Machine-learning estimates, not calculations

SiC (P63mc), Ni(i) with charge +2, 4H / surrogate r2SCAN / migration barrier 2.38 eV
CdTe, +1 state of the interstitial Co atom, zinc-blende / ML-r2SCAN / hopping barrier for long-range diffusion 0.48 eV
ZrO2, B interstitial in charge state +1, monoclinic / estimated r2SCAN / long-range migration barrier 1.33 eV
Al2O3, As substituting O and migrating via a O vacancy in charge state -1, θ-phase / ML-estimated r2SCAN / migration barrier 4.22 eV
ZnO, interstitial Mo atoms with charge +2, wurtzite / ML-predicted r2SCAN / activation energy for migration 1.1 eV